Surrogate-model predictions for known or invented materials (not calculations).

When the (210) surface of PrPt (space group Pnma) is calculated with ML-r²SCAN, the vacuum work function is 3.1 eV.
We ran ML-r²SCAN on Al2MoO5 (space group C2/m) (at 300 K) and found that its isotope-pure lattice thermal conductivity (LTC) is 19 W/(m·K).
When a neutral Se vacancy in Ba2GeSe4 (space group I-4) (Se-rich) is calculated with ML-r2SCAN+rVV10, the E_f is 1.8 eV.
When Pd-doped hcp-Co at 550 K is calculated with ML-r²SCAN, the free energy change per solute atom on segregation from the bulk to grain boundaries is -0.3 eV.
When O4 Pb1 Tl2 (space group Pnma) is calculated with ML-r²SCAN, the effective mass of electrons is 0.9 mₑ.
When Fd-3m TiW(110) [bcc (110)] on P212121 BaGeO3(001) is calculated with ML-r2SCAN+rVV10 with HSE06 band edges (remark: this method failed a lab check), the electron injection barrier is 0.3 eV.
When a cubic HfN(100)/rhombohedral InGaZnO₄(112̄0) stack is calculated with ML-r2SCAN+rVV10 with HSE06 band edges (remark: this method failed a lab check), the electron injection barrier is -0.2 eV.
When Al and Sn on each other's sites in YAl2CuNi2Sn2 (space group Pmmm) (charge: 0) is calculated with ML-r²SCAN, the ΔE for site exchange of a nearby atom pair is 0.3 eV.
We ran ML-r2SCAN with HSE06 band edges on Y on Sc's site in SrSc2(SeO3)4 (space group P-1) (remark: further charges may be stable) and found that its charge-state transition level (0/+) referenced to the VBM is 0.8 eV.
When BiOF (bismuth oxyfluoride) (space group Pnma) is calculated with ML-r2SCAN+rVV10 (remark: without LO-TO splitting), the highest-frequency Γ mode without LO–TO splitting is 534 cm-1.
We ran ML-r2SCAN+rVV10 on Bi(0001) on Si2N2O(010) (sinoite structure) (remark: this method failed a lab check) and found that its W_sep is 0.5 J/m2.
We ran ML-r2SCAN+rVV10 with HSE06 band edges on a tetragonal NbP(001)/wolframite-type ZnWO₄(010) stack (remark: this method failed a lab check) and found that its electron injection barrier is 0.3 eV.
We ran ML-r2SCAN with HSE06's shift on amorphous Te₀.₄₁Hf₀.₂₉Sb₀.₁₆As₀.₁₄ (remark: a learned potential made the glass; this method failed a lab check) and found that its predicted Tauc gap energy ET is 1.2 eV.
When C18 In1 Si17 Ta36 (space group P6̄m2) is calculated with ML-r²SCAN, the rigidity modulus is 119 GPa.
When the cubic Xe(111)/tetragonal CuInS₂(103) heterointerface is calculated with ML-r2SCAN+rVV10 with HSE06 band edges, the Ev(film) - Ev(substrate) is -2.4 eV.
When ScTa3(PO4)6 (space group Pc) is calculated with ML-r²SCAN, the hole effective mass mh* is 15 mₑ.
We ran ML-r²SCAN on LaCu7Zn5 (space group Imm2) and found that its incompressibility is 113 GPa.
When the neutral V_Sn defect in Al2 Sn1 Te1 (space group I4̄2d) (Sn-rich) is calculated with ML-r2SCAN+rVV10, the E_f is 2.6 eV.
When Al1 Mn1 S4 Zn1 (space group Imma) is calculated with ML-r²SCAN, the formation energy per atom is -1.0 eV/atom.
We ran ML-r²SCAN on Ag1 Mg1 O4 P1 (space group P1̄) and found that its incompressibility is 92 GPa.
When Al6 Cu5 Rh1 (space group Cmmm) is calculated with ML-r²SCAN, the bare plasma frequency ωpl is 5.4 eV.
We ran ML-r2SCAN with HSE06 band edges on the Alᵢ defect in Al2 Ba3 P4 (space group C2/c) (remark: further charges may be stable) and found that its charge-state transition level (-/0) referenced to the VBM is 1.7 eV.
When CsSrCl₃ (cesium strontium chloride) (space group Cmcm) is calculated with ML-r2SCAN+rVV10 (remark: without LO-TO splitting), the highest-frequency Γ mode without LO–TO splitting is 233 cm-1.
When Mg1 O9 Ra3 Sb2 (space group P3̄m1) is calculated with ML-r²SCAN, the incompressibility is 128 GPa.